Within ML-r2SCAN+rVV10 shifted to the HSE06 gap, Cs4As2S5 (space group Cm, monoclinic) is found to have an ideal solar cell efficiency for a 0.5 μm thick absorber with direct absorption only of 3.2 %. Within ML-r2SCAN, Ti4CAs2Se (space group P-3m1) is found to have an ε_2 at 1.25 eV excluding the intraband (Drude) term of 27.3. Co2Te3 (space group P2_1/m, monoclinic) was studied in ML-r2SCAN, where its T_MFA equals 414 K. Within ML-r2SCAN, YNi2ZnSb2 (space group I-42d) is found to have a ρ·λ of 18.7 ×10⁻¹⁶ Ω m². TlLa (space group Pm-3m, cubic) was studied in ML-r2SCAN, where its reflectivity at 633 nm equals 62.7 %. The (11-1) surface of Sr3Si2O7 (space group P21/c) (from the bulk band edges) was studied in ML-r2SCAN, where its EA equals 0.67 eV. Within ML-r2SCAN, CuBa2Te3 (space group P1, triclinic) is found to have a site magnetic moment (max.) of 0.215 Bohr magnetons. Ti2Cu3P2O12 (space group C2/m, monoclinic) was studied in ML-r2SCAN, where its valence band DOS mass equals 7.7 m₀.